Values estimated by a neural network for real and hypothetical materials (not first-principles results):

We ran ML-r2SCAN+rVV10 on CuS<sub>2</sub> (space group R-3m) and found that its net magnetic moment μ is 0.00 μ_B/atom.
When Ba<sub>3</sub>CsLa<sub>2</sub>Sb<sub>6</sub> (space group Cmmm) is calculated with ML-r2SCAN, the imaginary relative permittivity (2nk) at 633 nm is 8.